Estimates, from a fitted model

Each compound, then its ML-estimated shear modulus [gigapascals]
Pd-Pt compound Pd7Pt3: 57
Cu2O10P2Te: 37.1
Ba0.7Sr0.3Si2 (barium strontium silicide): 31.7
Mg0.89Mn0.11O2H2 (P-3m1): 35.8
Sn0.9975B0.0025 (tin boride): 18.7
Li2TiZnSb2Pt3: 42.3
NdMn2InO7 (neodymium manganese indium oxide): 85
Ti1.5La4.5AlSiC4: 51
Sr2ZnP2 (strontium zinc phosphide) (Cmc21): 31.6
La2BeO4 (lanthanum beryllium oxide): 64
Nb3.58Ge0.42 (niobium germanide): 65
Hf4SnO3 (hafnium tin oxide): 78
LaBe3P3 (lanthanum beryllium phosphide): 60
BaY2O4 (barium yttrium oxide): 63
Pb0.95Sn0.05: 10.8
KGdSi2O6: 39.6
MgScSi0.44Sn0.55Pd0.01: 47.8
NaNi0.92Mg0.08F3 (sodium nickel magnesium fluoride) (Pm-3m): 38.9
ordered Mg0.5Cd0.5Te: 12.9
CsFe3Cl7 (cesium iron chloride): 10.4
Ba0.92Ni4Sb7.9Sn4.1: 43.3
GaCaO: 42.9
Ni2TiMgGe2 (nickel titanium magnesium germanide) (F-43m): 66
OGa0.2Fe0.8: 57